Machine-learning estimates, not calculations

germanium, single Fe atom replacing Ge paired with a single Si atom replacing Ge at nearest-neighbour distance by ML-HSE06 -> neutral complex dissociation energy 0 eV